Machine-learning estimates, not calculations

Within ML-predicted r²SCAN+rVV10, La(001) on SiO2(001) (α-cristobalite structure) (remark: this method failed a lab check: a work of adhesion's change between two substrates) is found to have a work of separation of 2.93 J/m².
CoSi(100)/CoPt(001) was studied in ML-predicted r²SCAN+rVV10, where its work of separation equals 3.85 J/m².
Within ML-predicted r²SCAN+rVV10, Bi(0001)/Au(110) is found to have a work of separation of 1.2 J/m².
Be(10-10)/V2GaC(0001) was studied in ML-predicted r²SCAN+rVV10, where its work of separation equals 4.59 J/m².
Within ML-predicted r²SCAN+rVV10, P63/mmc CrSb(10-10) on P-3m1 Ba3MgNb2O9(11-20) (remark: this method failed a lab check: work of separation) is found to have a work of separation of 1 J/m².
TbMg(111)/HfS2(0001) was studied in ML-predicted r²SCAN+rVV10 (remark: this method failed a lab check: work of separation), where its work of separation equals 1.87 J/m².
Within ML-predicted r²SCAN+rVV10, Ag2BaSnS4(010)/Na2S(111) is found to have a work of separation of 0.25 J/m².
Within ML-predicted r²SCAN+rVV10, Pm-3m TiRu(100) on Pmmn TaNi3(010) is found to have a work of separation of 6.11 J/m².
Ta3N5(011) covered by Be(0001) was studied in ML-predicted r²SCAN+rVV10 (remark: this method failed its lab check), where its work of separation equals 1.32 J/m².
Within ML-predicted r²SCAN+rVV10, YAg(111)/BaF2(110) (remark: this method failed a lab check: work of separation) is found to have a work of separation of 1.15 J/m².
Within ML-predicted r²SCAN+rVV10, R-3m Bi(01-12) on F-43m NbRuSb(110) (remark: this method failed a lab check: work of separation) is found to have a work of separation of 1.59 J/m².
HgIn(01-12)/YPd3(110) was studied in ML-predicted r²SCAN+rVV10, where its work of separation equals 2.73 J/m².
Within ML-predicted r²SCAN+rVV10, ZnF2(110)/KHgF3(110) is found to have a work of separation of 0.99 J/m².
CuInO2(01-12)/TbPO4(100) was studied in ML-predicted r²SCAN+rVV10, where its work of separation equals 1.21 J/m².
TiAlN2(001) [rock salt (100)]/AcH2(110) was studied in ML-predicted r²SCAN+rVV10, where its work of separation equals 1.26 J/m².
Hf3AlN(010)/WC(10-11) was studied in ML-predicted r²SCAN+rVV10, where its work of separation equals 4.31 J/m².